Estimates from a network trained on simulations for possibly hypothetical materials (not calculations):

compound	space group	case	theory	surface formation energy [J/m2]
Cu₂ZnSnS₄(010) surface	Pmn2₁	-	ML-r2SCAN meta-GGA	0.27
Ni₂Pt₂H(110) surface	P4/mmm	-	ML-r2SCAN meta-GGA	1.62
Ni₇Pt(100) surface	Fm3̄m	-	ML-r2SCAN meta-GGA	2.40
B₃Sb₅O₁₂(110) surface	I4̄3m	-	ML-r2SCAN meta-GGA	0.45
LaTi₃Li₄(0001) surface	R3̄m	-	ML-r2SCAN meta-GGA	0.70
ScSeBr(112̄0) surface	R3m	-	ML-r2SCAN+rVV10	0.62
FeRh₃Al₄(110) surface	P4/mmm	-	ML-r2SCAN meta-GGA	2.12
CF₃(202̄1) surface	P6₃mc	-	ML-r2SCAN meta-GGA	0.04
CsCuP2S6	I4/mcm	(100) surface	ML-r2SCAN+rVV10	0.18
Pd4BeSi3	Pm	(011) surface	ML-r2SCAN meta-GGA	1.34
CaVGe3	P63/mmc	(30-31) surface	ML-DFT (PBEsol)	1.20
Au₃Sb₄Te₈(112̄) surface	C2/m	-	ML-r2SCAN+rVV10	0.35